Rough figures, taken from calculations and perturbed at random.

For a film of CrB₄(001) (Pnnm) on CdSe(110) (F4̄3m) (remark: this method failed a lab check: a barrier's change between two metals on one substrate), approximate r2SCAN+rVV10 with HSE06 band edges gives the φBn as about -0.37 eV.
In the approximate r2SCAN with HSE06 band edges description of O-terminated diamond(100) contacted by Nb₃Ga (remark: this method failed its lab check), the φBn is about 3.14 eV.
The approximate r2SCAN with HSE06 band edges number for the φBn of GaN(0001̄) contacted by LaRh₃ (remark: this method failed its lab check) is about 1.1 eV.
For the φBn of Fd-3m YNi2(100) on P42/nmc HfO2(001) (remark: this method failed a lab check: a barrier's change between two metals on one substrate), approximate r2SCAN+rVV10 with HSE06 band edges yields 1.82 eV.
The φBn for a film of Bi(0001) on Sc₂Si₂O₇(110), according to approximate r2SCAN+rVV10 with HSE06 band edges, is about 2.12 eV.
System: R-3m Pt2Te3(0001) on Pnma BaCl2(001) (remark: this method failed a lab check: a barrier's change between two metals on one substrate); functional: approximate r2SCAN+rVV10 with HSE06 band edges; φBn: about 3.7 eV.
For PdGa on AlGaN2(10-10) (remark: this method failed its lab check), we find the approximate r2SCAN with HSE06 band edges φBn to be 2.21 eV.
With the approximate r2SCAN with HSE06 band edges functional, the φBn for InAlAs₂(110) contacted by Ni₃Si (remark: this method failed its lab check) works out to 0.57 eV.
Q: What is the approximate r2SCAN with HSE06 band edges φBn for In₂AsP(001) contacted by TaGe₂ (remark: this method failed a lab check: a barrier's change between two contacts on one III–V crystal; this method failed a lab check: a barrier's change between two nitrides or other such compounds on Si or Ge)? A: 0.3 eV.
With the approximate r2SCAN with HSE06 band edges functional, the φBn for Ti2Ga3 on ZnTe(001) (remark: this method failed its lab check) works out to about 1.22 eV.
With approximate r2SCAN+rVV10 with HSE06 band edges, the φBn for a film of Ag(001) on Ta₂O₅(110) is 1.64 eV.
For reference, the approximate r2SCAN with HSE06 band edges φBn for Ga₂AsSb(001) contacted by Lu (remark: this method failed a lab check: a barrier's change between two contacts on one III–V crystal; this method failed a lab check: a barrier's change between two nitrides or other such compounds on Si or Ge) is -0.6 eV.
